Learned estimates of DFT results for known or invented materials

Task: estimate the ML-r²SCAN with HSE06 band edges result for InGaAs$_{2}$(110) covered by La$_{2}$Ni$_{3}$ (remark: this method failed a lab check).
Answer: Schottky barrier to the conduction band -0.13 eV

Task: estimate the ML-r²SCAN result for Ni2PdSe4 (space group P-1).
Answer: predicted electronic band gap 0.00 eV

Task: estimate the ML-r²SCAN result for La$_{2}$Nb$_{2}$C$_{3}$ (space group C2/m, no. 12).
Answer: ΔH$_{f}$ -0.43 eV/atom

Task: estimate the ML-r²SCAN result for Ba$_{2}$Nb$_{2}$O$_{7}$ (space group Cmcm, no. 63).
Answer: isotopically pure average lattice thermal conductivity at room temperature (r2SCAN, BTE) 2.60 W/(m·K)

Q: What does ML-r²SCAN+rVV10 give for the PdBi$_{2}$/PtSe$_{2}$ monolayer junction?
A: The unrelaxed work of separation W$_{sep}$ is 0.43 J/m2.

Task: estimate the ML-r²SCAN+rVV10 result for the Cu$_{2}$BeGeS$_{4}$ (101) surface (space group I-42m, no. 121).
Answer: ionisation energy 5.57 eV

Q: What does ML-r²SCAN give for TiIn$_{2}$N$_{2}$ (space group P6$_{3}$/mmc, no. 194)?
A: The modulus of rigidity (G) is 47.7 GPa.

Q: What does an ML model of the study of a defect (r²SCAN, against HSE06's band edges) give for potassium on the barium site in Ba$_{2}$Fe$_{6}$O$_{11}$ (space group P321, no. 150) (remark: further charges may be stable)?
A: The E$_{f}$(defect) at E$_{F}$ = (E$_{V}$ + E$_{C}$)/2 for the most favorable chemical potentials is 0.26 eV.

Q: What does ML-r²SCAN+D3 give for amorphous Sb14Si24S62 (remark: a learned potential made the glass)?
A: The energy of formation (E$_{form}$) is -0.49 eV/atom.

Task: estimate the ML-r²SCAN+rVV10 with HSE06 band edges result for NbO(100) on top of Sc$_{2}$O$_{2}$S(0001) (remark: this method failed a lab check).
Answer: Schottky barrier to the conduction band 0.69 eV

Q: What does ML-r²SCAN give for SiO$_{2}$/HfO$_{2}$ (amorphous, oxide dipole layer with Mg/Ti = 50/50) (remark: a learned potential made the glass; this method failed a lab check; the HfO2 is largely crystalline)?
A: The threshold voltage shift ΔV$_{th}$ is -0.180 V.

Q: What does ML-r²SCAN+rVV10 give for amorphous Y33B31Si28Al8 oxide (remark: a learned potential made the glass)?
A: The formation energy relative to the pure elements is -3.18 eV/atom.